GaMg2O6Sb (#148), copper atom occupying a magnesium lattice site, in the growth limit that most favours this defect
functional: ML-r²SCAN with HSE06 band edges
remark: further charges may be stable
formation energy with the Fermi level at midgap: 0.6 eV

Ga2O7Si2 (#14), magnesium atom occupying a gallium lattice site, in the growth limit that most favours this defect
functional: ML-r²SCAN with HSE06 band edges
remark: further charges may be stable
formation energy with the Fermi level at midgap: 0.4 eV

dibismuth triselenide (#62), chlorine atom occupying a selenium lattice site, in the growth limit that most favours this defect
functional: ML-r²SCAN+rVV10 with HSE06 band edges
remark: further charges may be stable
formation energy with the Fermi level at midgap: -0.2 eV

yttrium(III) fluoride (#62), thulium atom occupying an yttrium lattice site, in the growth limit that most favours this defect
functional: ML-r²SCAN with HSE06 band edges
remark: further charges may be stable
formation energy with the Fermi level at midgap: 0.1 eV

bismuth scandium oxide (#73), scandium on the bismuth site, in the growth limit that most favours this defect
functional: ML-r²SCAN with HSE06 band edges
remark: further charges may be stable
formation energy with the Fermi level at midgap: 0.7 eV

AlMoNbO7 (#76), niobium self-interstitial, in the growth limit that most favours this defect
functional: ML-r²SCAN with HSE06 band edges
remark: further charges may be stable
formation energy with the Fermi level at midgap: -0.1 eV

zinc-blende magnesium telluride, fluorine atom occupying a tellurium lattice site, in the growth limit that most favours this defect
functional: ML-r²SCAN+rVV10 with HSE06 band edges
remark: further charges may be stable
formation energy with the Fermi level at midgap: 1.6 eV

barium metaniobate (#55), interstitial hydrogen atom, in the growth limit that most favours this defect
functional: ML-r²SCAN with HSE06 band edges
remark: further charges may be stable
formation energy with the Fermi level at midgap: -0.2 eV

CsRbS (#216), cesium self-interstitial, in the growth limit that most favours this defect
functional: ML-r²SCAN+rVV10 with HSE06 band edges
remark: further charges may be stable
formation energy with the Fermi level at midgap: 0.3 eV

Ge4S6Te (#9), gallium atom occupying a germanium lattice site
functional: an ML model of the study of a defect (r²SCAN+rVV10, against HSE06's band edges)
remark: further charges may be stable
E_form (mid-gap Fermi level, growth conditions favoring the defect): 0.6 eV

lanthanum pyrosilicate (#12), sulfur atom occupying an oxygen lattice site, in the growth limit that most favours this defect
functional: ML-r²SCAN with HSE06 band edges
remark: further charges may be stable
formation energy with the Fermi level at midgap: 1.2 eV

GeSe4Tl4 (#15), germanium on the thallium site, in the growth limit that most favours this defect
functional: ML-r²SCAN with HSE06 band edges
remark: further charges may be stable
formation energy with the Fermi level at midgap: 0.6 eV

Al2GaSb3 (#9), carbon atom occupying an antimony lattice site, in the growth limit that most favours this defect
functional: ML-r²SCAN+rVV10 with HSE06 band edges
remark: further charges may be stable
formation energy with the Fermi level at midgap: 1.5 eV

Ge8Na2O35Zr9 (#88), zirconium vacancy, in the growth limit that most favours this defect
functional: ML-r²SCAN with HSE06 band edges
remark: further charges may be stable
formation energy with the Fermi level at midgap: 3.8 eV

aluminium arsenide (#216), cobalt atom occupying an aluminum lattice site, in the growth limit that most favours this defect
functional: ML-r²SCAN with HSE06 band edges
remark: further charges may be stable
formation energy with the Fermi level at midgap: 1.3 eV

BaGa2Si2O8 (C2/c), N on O's site, in the growth that favours it most
functional: ML-r²SCAN with HSE06 band edges
remark: further charges may be stable
formation energy with the Fermi level at midgap: 2.6 eV

divanadium pentoxide (#9), zirconium atom occupying a vanadium lattice site, in the growth limit that most favours this defect
functional: ML-r²SCAN with HSE06 band edges
remark: further charges may be stable
formation energy with the Fermi level at midgap: 2.0 eV

O8SnZr3 (#13), tin self-interstitial, in the growth limit that most favours this defect
functional: ML-r²SCAN with HSE06 band edges
remark: further charges may be stable
formation energy with the Fermi level at midgap: 2.9 eV

germanium carbide (#156), nitrogen atom occupying a carbon lattice site, in the growth limit that most favours this defect
functional: ML-r²SCAN with HSE06 band edges
remark: further charges may be stable
formation energy with the Fermi level at midgap: 0.4 eV

Ca3GeO10Sr3Ti (#189), lithium atom occupying a calcium lattice site, in the growth limit that most favours this defect
functional: ML-r²SCAN with HSE06 band edges
remark: further charges may be stable
formation energy with the Fermi level at midgap: 0.4 eV

copper gallium ditelluride (#122), gallium vacancy, in the growth limit that most favours this defect
functional: ML-r²SCAN+rVV10 with HSE06 band edges
remark: further charges may be stable
formation energy with the Fermi level at midgap: 0.6 eV

dilithium tungstate-I, tungsten vacancy, in the growth limit that most favours this defect
functional: ML-r²SCAN with HSE06 band edges
remark: further charges may be stable
formation energy with the Fermi level at midgap: 6.1 eV

InO9Ta3 (#12), interstitial hydrogen atom, in the growth limit that most favours this defect
functional: ML-r²SCAN with HSE06 band edges
remark: further charges may be stable
formation energy with the Fermi level at midgap: -0.5 eV

Bi2O5Se (#39), germanium atom occupying a bismuth lattice site, in the growth limit that most favours this defect
functional: ML-r²SCAN+rVV10 with HSE06 band edges
remark: further charges may be stable
formation energy with the Fermi level at midgap: 1.7 eV

beryllium silicon nitride (#33), carbon atom occupying a silicon lattice site
functional: an ML model of the study of a defect (r²SCAN, against HSE06's band edges)
remark: further charges may be stable
E_form (mid-gap Fermi level, growth conditions favoring the defect): 4.2 eV

alpha-zirconium tungstate, aluminum atom occupying a zirconium lattice site
functional: an ML model of the study of a defect (r²SCAN, against HSE06's band edges)
remark: further charges may be stable
E_form (mid-gap Fermi level, growth conditions favoring the defect): 1.0 eV

F6Mn2Zn (#60), manganese on the zinc site, in the growth limit that most favours this defect
functional: ML-r²SCAN with HSE06 band edges
remark: further charges may be stable
formation energy with the Fermi level at midgap: -0.1 eV

WSeS (P-6m2), Sn on S's site, in the growth that favours it most
functional: ML-r²SCAN+rVV10 with HSE06 band edges
remark: further charges may be stable
formation energy with the Fermi level at midgap: 2.2 eV

aluminum orthoniobate (#12), platinum atom occupying an aluminum lattice site
functional: an ML model of the study of a defect (r²SCAN, against HSE06's band edges)
remark: further charges may be stable
E_form (mid-gap Fermi level, growth conditions favoring the defect): 1.0 eV

sodium hexafluoroarsenate(V) (#148), sulfur atom occupying a fluorine lattice site, in the growth limit that most favours this defect
functional: ML-r²SCAN with HSE06 band edges
remark: further charges may be stable
formation energy with the Fermi level at midgap: 2.4 eV

Ag2MoS4 (#111), phosphorus atom occupying a sulfur lattice site, in the growth limit that most favours this defect
functional: ML-r²SCAN+rVV10 with HSE06 band edges
remark: further charges may be stable
formation energy with the Fermi level at midgap: 2.6 eV

As4Ga4SZn (#160), chlorine atom occupying a sulfur lattice site, in the growth limit that most favours this defect
functional: ML-r²SCAN with HSE06 band edges
remark: further charges may be stable
formation energy with the Fermi level at midgap: 0.6 eV